# Surrogate-model predictions for known or invented materials (not calculations)

We ran ML-r2SCAN on Nb3Cd on amorphous Al2O3 with 7 O/nm² between them (remark: a learned potential made the glass; this method failed a lab check) and found that its effective gate work function φm,eff is 4.48 eV.

When V3Tc on amorphous ZrO2 is calculated with ML-r2SCAN (remark: a learned potential made the glass; this method failed a lab check), the effective gate work function φm,eff is 4.00 eV.

When Mg3Au on amorphous HfO2 with 4.5 O/nm² between them is calculated with ML-r2SCAN (remark: a learned potential made the glass; this method failed a lab check), the effective gate work function φm,eff is 3.55 eV.

When Bi3Ca on amorphous HfO2 is calculated with ML-r2SCAN (remark: a learned potential made the glass; this method failed a lab check), the effective gate work function φm,eff is 3.57 eV.

We ran ML-r2SCAN on Mo3Ta on amorphous Al2O3 (remark: a learned potential made the glass; this method failed a lab check) and found that its effective gate work function φm,eff is 3.95 eV.

We ran ML-r2SCAN on a-Al2O3 with a crystalline ScHf metal gate (remark: a learned potential made the glass; this method failed a lab check) and found that its effective gate work function φm,eff is 3.43 eV.

We ran ML-r2SCAN on largely disordered RuY on amorphous ZrO2 with 7 O/nm² between them (remark: a learned potential made the glass; this method failed a lab check) and found that its effective gate work function φm,eff is 3.52 eV.

When crystalline Cr3Hf on amorphous HfO2 with 7 O/nm² between them is calculated with ML-r2SCAN (remark: a learned potential made the glass; this method failed a lab check), the effective gate work function φm,eff is 3.91 eV.